A fitted model's guesses for real and hypothetical materials

ML-LDA run on NaGa in Pnma, (110) surface finished: work function = 3.12 eV
ML-r2SCAN+rVV10 run on Si₃₃.₂W₂.₉O₄₁.₅N₂₂.₄ glass (remark: a learned potential made the glass) finished: Young's modulus = 123 GPa
ML-r2SCAN, quasi-harmonic to first order run on cubic La₂OsH₆ in Fm-3m, No. 225 finished: mean linear thermal expansion at 300 K by r2SCAN = 13.5 10⁻⁶/K
ML-r2SCAN run on rhombohedral Y₃O in R-3c, No. 167 finished: phonon-limited resistivity at 300 K = 131 μΩ cm
an ML model of a learned potential run on germanium-antimony-selenium-sulfur glass (29 at.% Ge, 7 at.% Sb, 10 at.% Se and 54 at.% S) finished: density = 3.10 g/cm³
ML-r2SCANh run on HoSbO4 in P42/mnm finished: static dielectric constant = 12.8
ML-HSE06 run on monoclinic Tl₆InIO₄ in C2/m, No. 12, V(O) (remark: further charges may be stable) finished: transition level above valence band (0/-1) = 1.48 eV
ML-HSE06 run on monoclinic SrPbAc₂Ga₂O₈ in P2₁, No. 4 finished: predicted band gap = 4.58 eV
ML-r2SCAN with HSE06 band edges run on orthorhombic Ca₂Y(CO₃)₂F₃ in Pbcn, No. 60, Ca(Y) (remark: further charges may be stable) finished: transition level above valence band (0/-1) = 1.83 eV
ML-r2SCAN+rVV10 with HSE06 band edges run on Sn(100) on ZrO2(110) (polar orthorhombic hafnia structure) finished: electron barrier = 1.86 eV
ML-r2SCAN run on Hf₂₂Zr₆.₅Al₅.₈O₆₅.₇ glass (remark: a learned potential made the glass) finished: static dielectric constant = 18.5
ML-r2SCAN with HSE06 band edges run on cubic La₃Cu₃As₄ in I-43d, No. 220, V(La) (remark: further charges may be stable) finished: transition level above valence band (+1/0) = 0.10 eV
ML-r2SCAN+rVV10 run on P63/mmc ScTe(10-11) on C2/c Bi2Se3O10(110) (remark: this method failed a lab check) finished: work of separation = 2.76 J/m²
ML-HSE06 run on trigonal BiNiPdSe₆ in P-31c, No. 163 finished: predicted band gap = 0.00 eV
ML-HSE06 run on cubic Ca₂RbAgF₆ in Fm-3m, No. 225 finished: predicted band gap = 4.99 eV
ML-r2SCAN+rVV10 with HSE06 band edges run on I4/mcm W5Si3(101) on P4/mmm Ca3BN3(110) (remark: this method failed a lab check) finished: electron barrier = 0.17 eV
ML-r2SCAN run on triclinic Hf₄Zr₃Al₂CoC₄N₆ in P-1, No. 2, (010) slab finished: surface energy = 1.63 J/m2
ML-r2SCAN run on TaRh3 on Cd2SeTe(001) finished: interface energy = 1.07 J/m²
ML-r2SCAN run on trigonal LaPtCuIn₂ in P3m1, No. 156 finished: plasma frequency = 4.58 eV
ML-r2SCAN run on CaMg7Cu5 in Immm finished: predicted band gap = 0.00 eV
an ML model of a dielectric-dependent hybrid + SOC run on β-AlGaO₃/β-Ga₂O₃ heterostructure, (−201) orientation, at the in-plane lattice constant of β-Al₀.₂₅Ga₁.₇₅O₃ (remark: this method failed a lab check) finished: electron barrier from the first layer into the second = -0.85 eV
ML-r2SCAN with HSE06 band edges run on tetragonal BaTa₂O₆ in P4/mmm, No. 123, Oᵢ (remark: further charges may be stable) finished: transition level above valence band (+1/0) = 0.95 eV
ML-r2SCAN run on orthorhombic Ca₂PbZr₃O₉ in Pnma, No. 62 finished: mean electron effective mass = 1.07 m_e
ML-HSE06 run on tetragonal Sr₃Hf₂O₇ in I4/mmm, No. 139 finished: electronic permittivity = 3.70
ML-r2SCAN+rVV10 run on rutile CoF₂ (100) on a cubic K₂Se (110) substrate (remark: this method failed a lab check) finished: work of separation = 0.87 J/m²
ML-HSE06 run on cubic BeS in F-43m, No. 216, O(Be) (remark: further charges may be stable) finished: transition level above valence band (0/-1) = 2.34 eV
ML-r2SCAN+rVV10 run on Hg3Sr4O6(OH)Cl in P2/m finished: shear modulus = 15.5 GPa
ML-HSE06 run on NaLi7Tl8O16 in I41/amd finished: predicted band gap = 1.44 eV
ML-r2SCAN+rVV10 run on rhombohedral Sb in R-3m, No. 166, Bi in dilute solid solution finished: heat of solution from its element = 0.19 eV
ML-r2SCAN run on Ba2MgIr2Zn in Ibam finished: predicted band gap = 0.00 eV
ML-r2SCAN run on rhombohedral Ca₃Hf₄N₈ in R-3m, No. 166, (0001) slab finished: surface energy = 0.95 J/m2
ML-r2SCAN run on orthorhombic Ac₂RhN in Cmcm, No. 63 finished: shear modulus = 30.0 GPa